film of crystalline AuNb on a-HfO2 / ML-r²SCAN (remark: a learned potential made the glass) / unrelaxed work of separation: 2.7 J/m²
C12H24N2O2 (space group P21/c), H on N's site, in the growth that favours it most / ML-r2SCAN with HSE06 band edges (remark: further charges may be stable) / formation energy with Fermi level in mid gap: 0.7 eV
amorphous Hf0.59Zr0.41O0.8N0.8 / ML-r2SCAN+rVV10 (remark: a learned potential made the glass) / Young's modulus: 159 GPa
amorphous HfO2-Al2O3-TiO2 (molar ratio 54.4:26.6:19) / ML-r²SCAN (remark: a learned potential made the glass) / static dielectric constant: 16